Machine-learning estimates, not calculations

cubic Na(100)/cubic Cu3TaTe4(100) interface by estimated r²SCAN+rVV10 (remark: this method failed a lab check: work of separation) → work of separation 0.98 J/m²
orthorhombic ZnO2H2(001)/cubic ZnAl2S4(100) interface by estimated r²SCAN+rVV10 → work of separation 1.52 J/m²